1. scandium orthotantalate (ScTaO4) (space group Cmc21, No. 36): ML-HSE06 ε_inf 4.3
2. RbOsH2Cl8 (space group P-1): ML-r2SCAN+rVV10 ΔHf -1.0 eV per atom
3. PdSn4 (space group Ccce), (001) surface: ML-r2SCAN Cl adsorption energy (r2SCAN) -0.8 eV
4. BiO2 (space group Pmc21): ML-r2SCAN mh 4 mₑ
5. a-Se-Si-Te (21 at.% Si and 21 at.% Te, balance Se): ML-r2SCAN+D3 (remark: a learned potential made the glass) ΔEf -0.2 eV per atom
6. Nb3Mo2Al3C (space group C2/m), (10-1) surface: ML-r2SCAN+rVV10 work function 4.2 eV
7. Mo3Te (space group Pm-3n, No. 223), neutral V_{Mo}, Mo-rich: ML-r2SCAN defect formation energy 0.7 eV
8. Nb3S6Ta (space group P6322, No. 182), neutral V_{S}, S-rich: ML-r2SCAN+rVV10 defect formation energy 4.2 eV
9. a-Ti-Ta-B (28 at.% Ta and 24 at.% B, balance Ti): ML-r2SCAN (remark: a learned potential made the glass) volumetric mass density 8.5 g/cm3
10. amorphous germanium hafnium silicon oxide (Ge0.44Hf0.34Si0.22O2): ML-r2SCAN+rVV10 (remark: a learned potential made the glass) volumetric mass density 5.2 g/cm3
11. Al6SbSeSi2Te3 (space group I-42d, No. 122): ML-r2SCAN static relative permittivity 11
12. Mo3W/a-HfO2 interface: ML-r2SCAN (remark: a learned potential made the glass; this method failed a lab check) gate electrode EWF 3.8 eV
13. amorphous silicon zinc oxide (Si0.96Zn0.04O1.96): ML-r2SCAN with HSE06's shift (remark: a learned potential made the glass; this method failed a lab check) predicted Tauc gap energy ET 7.2 eV
14. amorphous La63Ti26Sb11 oxide: ML-r2SCAN (remark: a learned potential made the glass) ΔEf -3.3 eV per atom
15. ZrAuZn4 (space group C2/m): ML-r2SCAN electrical resistivity at 300 K 24 μΩ cm
16. O4SnTi (space group Cm, No. 8), Cl_{O}, in the growth that favours it most: ML-r2SCAN with HSE06 band edges (remark: further charges may be stable) energy of defect formation with the Fermi level at the gap centre 0.9 eV